Surrogate-model predictions

When P-3m1 La2O3(0001) on Fm-3m K2PtCl6(111) is calculated with ML-estimated r2SCAN+rVV10, the separation work is 0.77 J m-2.
We ran ML-estimated r2SCAN+rVV10 on the cubic ZrO₂(110)/cubic GeTe(110) interface and found that its separation work is 0.83 J m-2.
We ran ML-estimated r2SCAN+rVV10 on the TiSi₂(111) (Fddd)/La₂BiO₂(103) interface and found that its separation work is 1.11 J m-2.
When Pm-3m SrTl(100) on Pm-3m Pd3Sn(111) is calculated with ML-estimated r2SCAN+rVV10, the separation work is 2.04 J m-2.
When Fddd BaAu2P4(001) on Fd-3m Si(111) is calculated with ML-estimated r2SCAN+rVV10, the separation work is 2.09 J m-2.
When the hexagonal CdSe(10-10)/MgB₄(100) interface is calculated with ML-estimated r2SCAN+rVV10, the separation work is 0.87 J m-2.
We ran ML-estimated r2SCAN+rVV10 on the Ni₃Si(100)/MgMoN₂(0001) interface (remark: this method failed a lab check: work of separation) and found that its separation work is 2.51 J m-2.
When the ZrN(100)/Mg(0001) interface is calculated with ML-estimated r2SCAN+rVV10, the separation work is 1.3 J m-2.
We ran ML-estimated r2SCAN+rVV10 on Cmcm NiB(010) on Pm-3m NdZn(100) and found that its separation work is 2.77 J m-2.
When the Cr₃C₂(100)/SrZnF₄(001) interface is calculated with ML-estimated r2SCAN+rVV10 (remark: this method failed a lab check: work of separation), the separation work is 1.41 J m-2.
We ran ML-estimated r2SCAN+rVV10 on the IrO₂(100)/NaH(100) interface (remark: this method failed a lab check: work of separation) and found that its separation work is 0.89 J m-2.
We ran ML-estimated r2SCAN+rVV10 on Fdd2 Au2O3(010) on Pnna SnWO4(010) and found that its separation work is 1.14 J m-2.
When P21/c Pd7Se2(001) on Fm-3m LaN(100) is calculated with ML-estimated r2SCAN+rVV10 (remark: this method failed a lab check: work of separation), the separation work is 2.17 J m-2.
We ran ML-estimated r2SCAN+rVV10 on the Gd₂BiO₂(101)/Cs₂PtCl₆(110) interface (remark: this method failed a lab check: work of separation) and found that its separation work is 1.08 J m-2.
When the monoclinic MoO₂(010)/tetragonal YSi₂(001) interface is calculated with ML-estimated r2SCAN+rVV10, the separation work is 1.91 J m-2.
When the hexagonal NbN(10-10)/TiSb₂(101) interface is calculated with ML-estimated r2SCAN+rVV10, the separation work is 1.33 J m-2.
When the V(100)/MgI₂(0001) interface is calculated with ML-estimated r2SCAN+rVV10 (remark: this method failed a lab check: work of separation), the separation work is 0.39 J m-2.
When the Ni₃P(110)/RuO₂(100) interface is calculated with ML-estimated r2SCAN+rVV10, the separation work is 1.67 J m-2.
We ran ML-estimated r2SCAN+rVV10 on P4/mbm Hf3Si2(100) on Fm-3m ErAs(100) and found that its separation work is 2.07 J m-2.
When the Pr(0001)/Cs₂TeBr₆(111) interface is calculated with ML-estimated r2SCAN+rVV10 (remark: this method failed a lab check: work of separation), the separation work is 1.62 J m-2.
When the CoPt(001)/Hf₅Te₄(100) interface is calculated with ML-estimated r2SCAN+rVV10, the separation work is 2.35 J m-2.
We ran ML-estimated r2SCAN+rVV10 on I41md NbAs(101) on C2/m Ni3Sn4(001) and found that its separation work is 2.19 J m-2.
We ran ML-estimated r2SCAN+rVV10 on the SrHfO₃(101)/Ba₂SnO₄(001) interface and found that its separation work is 2.61 J m-2.
We ran ML-estimated r2SCAN+rVV10 on the YbSi₂(10-11)/NdOCl(001) interface (remark: this method failed a lab check: work of separation) and found that its separation work is 0.42 J m-2.
We ran ML-estimated r2SCAN+rVV10 on the AlInN₂(100) [wurtzite (11-20)]/CsF(110) interface and found that its separation work is 0.86 J m-2.
We ran ML-estimated r2SCAN+rVV10 on P42/mnm IrO2(101) on P212121 BaSiO3(001) (remark: this method failed a lab check: work of separation) and found that its separation work is 1.26 J m-2.
When the ScSi(001)/Fe₂B(001) interface is calculated with ML-estimated r2SCAN+rVV10, the separation work is 3.25 J m-2.
We ran ML-estimated r2SCAN+rVV10 on a CuPd(110)/Y₂Si₂O₇(111) stack (remark: this method failed a lab check: a work of adhesion's change between two substrates) and found that its ideal work of separation (W_sep) is 0.9 J m-2.
When the Gd₂BiO₂(001)/Ag₂F(10-10) interface is calculated with ML-estimated r2SCAN+rVV10, the separation work is 3.24 J m-2.
When Cmcm YSi(010) on R-3m Th3N4(01-15) is calculated with ML-estimated r2SCAN+rVV10 (remark: this method failed a lab check: work of separation), the separation work is 1.26 J m-2.
When P63/mmc Pm(0001) on P42/mnm IrO2(110) is calculated with ML-estimated r2SCAN+rVV10, the separation work is 5.01 J m-2.
When the YIr₂(111)/V₃B₂(110) interface is calculated with ML-estimated r2SCAN+rVV10, the separation work is 4.17 J m-2.